To the reader: each result here is what a machine-learned model estimates the named functional would give, not a calculation or measurement. Some random noise has been added.

For an interstitial Pt atom bound to the vacancy-centred Bi2V cluster in Si (remark: all defects neutral), the binding energy of the added interstitial at the estimated HSE06 level of theory is about 2.43 eV.
With the estimated HSE06 functional, the capture energy (drop in energy on adding one neutral interstitial to the neutral cluster) for the complex formed when the F_i defect joins the vacancy-dopant cluster C4V in Ge (Fd-3m) works out to about 1.63 eV.
This section concerns a complex of one vacancy and two B on adjoining lattice sites in silicon with Pd at an interstitial site attached, whose interstitial binding energy (relative to the existing neutral cluster and a distant neutral interstitial, positive if bound) in estimated HSE06 is 3.3 eV.
The estimated HSE06 prediction for the pairing energy (isolated neutral defects minus neutral pair, positive if bound) of a pair of adjacent defects in orthorhombic Si2N2O comprising Sc at a site normally held by N and the Co interstitial is 5.1 eV.
What does estimated r2SCAN give for the segregation energy (final minus initial energy as the dopant leaves the semiconductor interior for the best interface site) of the TaB2/SiGe(110) heterointerface hosting the F_i defect (remark: an idealized interface)? about -0.46 eV.
Estimated HSE06 puts the neutral-pair binding energy (positive when the pair is more stable than its separate neutral parts) for the Mo-on-Cd substitution with the V_Te defect as its nearest neighbour in CdTe at about 0.19 eV.
Within the estimated r2SCAN approximation, the work of adhesion (energy per area to part the interface into relaxed surfaces, leaving the impurity where the energy is lower) for the Al3Sc(111)/SiO2(001) (α-cristobalite structure) interface after the addition of N at 8.3 atoms per nm² (remark: not checked against measurements) takes the value 2.23 J/m².
This section concerns Cu(111) on rutile-type TiO2(110) with B at a coverage of 0.64 ML between them (remark: this method failed a lab check: a work of adhesion's change between two substrates), whose impurity-modified work of separation in estimated r2SCAN+rVV10 is about 1.1 J/m².
Property: interfacial work of separation; system: the interface between Ru(0001) and PbO(001) (litharge structure) containing Cl impurities at 7.4e14 cm⁻² (remark: this method failed a lab check: a work of adhesion's change between two substrates); estimated r2SCAN+rVV10 value: 0.6 J/m2.
